Estimates for ideal, clean interfaces

a tetragonal Pt2Si (100)/orthorhombic SrN6 (011) stack was studied in ML-r2SCAN+rVV10 (remark: this method failed a lab check: work of separation), where its interface separation energy equals 0.6 J/m². a P-Ti3AlC (100)/tetragonal KN3 (001) stack was studied in ML-r2SCAN+rVV10 (remark: this method failed a lab check: work of separation), where its interface separation energy equals 1.7 J/m². a trigonal Ta2C (0001)/hexagonal Zr5Al3C (10-10) stack was studied in ML-r2SCAN+rVV10, where its interface separation energy equals 4.4 J/m². a W5Si3-type V5Si3 (100)/cubic Ag2O (100) stack was studied in ML-r2SCAN+rVV10 (remark: this method failed a lab check: work of separation), where its interface separation energy equals 5 J/m². Within ML-r2SCAN+rVV10, Pm-3m ThRh3(111) on P-6m2 MoC(10-10) is found to have an interface separation energy of 4.3 J/m². P-3m1 Cs2PtC2(10-10) on I41/amd TiO2(112) was studied in ML-r2SCAN+rVV10, where its interface separation energy equals 0.5 J/m². Pm-3m MgAu(111) on P6/mmm HfB2(10-11) was studied in ML-r2SCAN+rVV10, where its interface separation energy equals 2.4 J/m². Within ML-r2SCAN+rVV10, a face-centered cubic Pt (111)/monoclinic Pt6Si5 (001) stack is found to have an interface separation energy of 4.1 J/m². a cubic Mo3Ga (111)/orthorhombic HfTe5 (010) stack was studied in ML-r2SCAN+rVV10, where its interface separation energy equals 1.9 J/m². C2/m TaSb2(001) on Fm-3m Rh(100) was studied in ML-r2SCAN+rVV10, where its interface separation energy equals 4.6 J/m². Ag (001) bonded to scheelite-structured LiYF4 (112) was studied in ML-r2SCAN+rVV10 (remark: this method failed a lab check: a work of adhesion's change between two substrates), where its work of interfacial separation per unit area equals 0.4 J/m². Within ML-r2SCAN+rVV10, I4/mmm Gd2BiO2(001) on Cmcm HfGe2(021) is found to have an interface separation energy of 2.2 J/m². I4/mcm Fe2B(101) on P6/mmm TaB2(0001) was studied in ML-r2SCAN+rVV10, where its interface separation energy equals 4.9 J/m². a cubic LuRh2 (110)/monoclinic HfZrO4 (001) [ferroelectric hafnia (100)] stack was studied in ML-r2SCAN+rVV10 (remark: this method failed a lab check: work of separation), where its interface separation energy equals 2.4 J/m². Within ML-r2SCAN+rVV10, Pnma SrRuO3(010) on I4/mmm TiGa3(001) is found to have an interface separation energy of 3.9 J/m². a tetragonal Hf3Si2 (111)/zircon TbVO4 (110) stack was studied in ML-r2SCAN+rVV10 (remark: this method failed a lab check: work of separation), where its interface separation energy equals 2.3 J/m².